triclinic Sn3Ta2La3Sb3O23 [P-1] by ML-DFT (r2SCAN) → estimated band gap 3.48 eV